Machine-learning estimates, not calculations

Q: What does ML-estimated r2SCAN+rVV10 give for BaH₂(001) on top of Ba₂SnO₄(001)?
A: The interfacial work of separation is 0.7 J m-2.

Q: What does ML-estimated r2SCAN+rVV10 give for NaScO₂(101̄4) on top of MgSb₂O₆(001)?
A: The interfacial work of separation is 1.7 J m-2.